Crystal	Symmetry	Case	Functional	Remark	Result
tetragonal Li$_{2}$C$_{6}$O$_{13}$	No. 140	-	ML-DFT-r2SCAN	-	bulk modulus B 24.6 GPa
tetragonal HfCrSn$_{2}$	No. 139	-	ML-DFT-r2SCAN	-	bulk modulus B 91 GPa
tetragonal Sr$_{6}$Sc$_{4}$Nb$_{6}$Ni$_{15}$B$_{9}$	No. 139	-	ML-DFT-r2SCAN	-	free-carrier plasma frequency 2.26 eV
triclinic Rb$_{2}$Pb$_{4}$O$_{7}$	No. 2	-	ML-DFT-r2SCAN	-	bulk modulus B 41.4 GPa
triclinic Sr$_{4}$Bi$_{6}$TePd$_{5}$	No. 1	-	ML-r2SCAN+rVV10	-	bulk modulus B 60 GPa
monoclinic Sr$_{2}$SiF$_{8}$	No. 12	-	ML-DFT-r2SCAN	-	electron band mass 0.59 m_e
K4NaAg3Ge8Cl24	Pbcn	(101) surface	ML-DFT-r2SCAN	-	surface energy σ 0.11 J/m2
Zr2ScCu9	Pm-3m	-	ML-r2SCAN+rVV10	-	bulk modulus B 139 GPa
MgNi2Al	Fm-3m	-	ML-r2SCAN+rVV10	-	free-carrier plasma frequency 6.85 eV
melt-quenched amorphous Ge$_{24}$Te$_{33}$Se$_{43}$	-	-	ML-r2SCAN+D3	a learned potential made the glass	formation energy per atom (ΔE$_{f}$) -0.06 eV atom⁻¹
LaGa0.75In0.25O3/KTaO3 on CaTiO3(001)	-	-	an ML model of a dielectric-dependent hybrid with spin–orbit coupling	this method failed a lab check	conduction band offset (KTaO$_{3}$ relative to LaGa$_{0.75}$In$_{0.25}$O$_{3}$) -2.09 eV
film of HfSn on HfSiO$_{4}$	-	-	ML-DFT-r2SCAN	a learned potential made the glass; this method failed a lab check	EWF 4.17 eV